TiTe<sub>2</sub> (P-3m1) by ML-r2SCAN → phonon-limited resistivity at 300 K 65 μΩ cm
YPd5Al2 (I4/mmm) by ML-r2SCAN → phonon-limited resistivity at 300 K 9.3 μΩ cm
NiSb4Pd3RhAu (Cm) by ML-r2SCAN → phonon-limited resistivity at 300 K 24.2 μΩ cm
Dy<sub>2</sub>CuAg (Fm-3m) by ML-r2SCAN → phonon-limited resistivity at 300 K 22.8 μΩ cm